orthorhombic Zn2SnO4(001) [spinel (100)]/cubic BaSnO3(110) stack, lattice match 3; ML-r2SCAN+rVV10 with HSE06 band edges; valence-band offset (film minus the substrate) 0.8 eV
Pnma MoO3(100) on Fd-3m Si(110), fit 3; ML-r2SCAN+rVV10 with HSE06 band edges; valence-band offset (film minus the substrate) -2.4 eV
cubic GaP(110)/monoclinic BiO2(111) stack; ML-r2SCAN+rVV10 with HSE06 band edges; valence-band offset (film minus the substrate) 1.5 eV
I41/a SrWO4(001) on P42/mnm MgF2(110); ML-r2SCAN+rVV10 with HSE06 band edges; valence-band offset (film minus the substrate) 2.1 eV
trigonal MgBr2(0001)/monoclinic Ga2Se3(010) stack; ML-r2SCAN+rVV10 with HSE06 band edges; valence-band offset (film minus the substrate) -2.2 eV
tetragonal InGaP2(100) [zincblende (110)]/tetragonal AlInAs2(112) [zincblende (110)] stack; ML-r2SCAN+rVV10 with HSE06 band edges; valence-band offset (film minus the substrate) -0.2 eV
tetragonal Ba2CaWO6(101)/CsCl-type TlCl(110) stack; ML-r2SCAN+rVV10 with HSE06 band edges; valence-band offset (film minus the substrate) -0.5 eV
R3m MoS2(0001) on Fm-3m Xe(111); ML-r2SCAN+rVV10 with HSE06 band edges; valence-band offset (film minus the substrate) 2.4 eV
tetragonal LaOF(100)/scheelite CaWO4(001) stack; ML-r2SCAN+rVV10 with HSE06 band edges; valence-band offset (film minus the substrate) 1.4 eV
rhombohedral SnSb2Te4(0001)/cubic PrN(100) stack; ML-r2SCAN+rVV10 with HSE06 band edges (remark: 4f levels left out); valence-band offset (film minus the substrate) 0.0 eV
Fdd2 PdF4(110) on C2/c LuNbO4(110); ML-r2SCAN+rVV10 with HSE06 band edges; valence-band offset (film minus the substrate) -1.1 eV
R-3 CaPdF6(11-20) on Pa-3 RuTe2(100); ML-r2SCAN+rVV10 with HSE06 band edges; valence-band offset (film minus the substrate) -3.0 eV
rhombohedral RbHoO2(10-14)/rhombohedral Bi2Se3(0001) stack; ML-r2SCAN+rVV10 with HSE06 band edges (remark: 4f levels left out); valence-band offset (film minus the substrate) 0.2 eV
tetragonal LaOF(001)/cubic GeTe(100) stack; ML-r2SCAN+rVV10 with HSE06 band edges; valence-band offset (film minus the substrate) -3.2 eV
Fmmm Cs2P3(111) on P-3m1 La2O3(0001), fit 3; ML-r2SCAN+rVV10 with HSE06 band edges; valence-band offset (film minus the substrate) 2.9 eV
orthorhombic Ca2Sn(001)/hexagonal MoTe2(0001) stack, lattice match 2; ML-r2SCAN+rVV10 with HSE06 band edges; valence-band offset (film minus the substrate) 1.1 eV
cubic BaTe(100)/monoclinic ScNbO4(110) stack, lattice match 2; ML-r2SCAN+rVV10 with HSE06 band edges; valence-band offset (film minus the substrate) 3.4 eV
tetragonal HgCdTe2(100) [zincblende (110)]/rhombohedral SrCN2(01-12) stack; ML-r2SCAN+rVV10 with HSE06 band edges; valence-band offset (film minus the substrate) 1.0 eV
tetragonal CdZnTe2(001) [zincblende (100)]/orthorhombic Si2CN4(100) stack; ML-r2SCAN+rVV10 with HSE06 band edges; valence-band offset (film minus the substrate) 1.8 eV
Pm-3m Ca3PN(110) on P42/mnm MgF2(110); ML-r2SCAN+rVV10 with HSE06 band edges; valence-band offset (film minus the substrate) 7.0 eV
cubic AlP(100)/PbTiS3(001) [Pbam] stack; ML-r2SCAN+rVV10 with HSE06 band edges; valence-band offset (film minus the substrate) -0.1 eV
R-3m Bi2Se3(0001) on Cmcm La3TaO7(110); ML-r2SCAN+rVV10 with HSE06 band edges; valence-band offset (film minus the substrate) 0.5 eV
orthorhombic KAs(001)/cubic InSb(110) stack; ML-r2SCAN+rVV10 with HSE06 band edges; valence-band offset (film minus the substrate) 0.2 eV
I4/mmm PbF4(001) on F-43m InP(100); ML-r2SCAN+rVV10 with HSE06 band edges; valence-band offset (film minus the substrate) -3.3 eV
I4mm BaSrTi2O6(100) [perovskite (110)] on C2/c Lu2SiO5(10-1); ML-r2SCAN+rVV10 with HSE06 band edges; valence-band offset (film minus the substrate) 0.5 eV
cubic SrTiO3(100)/monoclinic Ga2O3(100) stack; ML-r2SCAN+rVV10 with HSE06 band edges; valence-band offset (film minus the substrate) 0.5 eV
hexagonal CdS(10-10)/tetragonal ZrO2(101) stack; ML-r2SCAN+rVV10 with HSE06 band edges; valence-band offset (film minus the substrate) 1.9 eV
defect chalcopyrite ZnIn2Se4(100)/orthorhombic YF3(101) stack; ML-r2SCAN+rVV10 with HSE06 band edges; valence-band offset (film minus the substrate) 4.5 eV
tetragonal Ba3In2O6(001)/cubic KCl(100) stack; ML-r2SCAN+rVV10 with HSE06 band edges; valence-band offset (film minus the substrate) 1.8 eV
hexagonal Sr3GaN3(0001)/cubic SrZrO3(100) stack; ML-r2SCAN+rVV10 with HSE06 band edges; valence-band offset (film minus the substrate) 1.2 eV
cubic Y2Ti2O7(100)/cubic Ba2MgWO6(100) stack; ML-r2SCAN+rVV10 with HSE06 band edges; valence-band offset (film minus the substrate) 0.0 eV
Pnma Sb2S3(100) on F-43m BeTe(110); ML-r2SCAN+rVV10 with HSE06 band edges; valence-band offset (film minus the substrate) -1.1 eV